Machine-learning estimates, not calculations

| Compound | Functional | Work of separation W_sep [J m-2] |
|---|---|---|
| P63/mmc Sr (10-11) on P63/mmc Dy (10-11) | surrogate r²SCAN+rVV10 | 1.16 |